Machine-learning estimates, not calculations

At the ML-estimated r2SCAN+rVV10 level, P63/mmc Mg(10-11) on P-3m1 PtTe2(0001) shows a work of interfacial separation of 0.93 J m⁻².
According to ML-estimated r2SCAN+rVV10, cubic Nb₃Sn(111) with a hexagonal Tc(0001) overlayer has a work of interfacial separation of 4.24 J m⁻².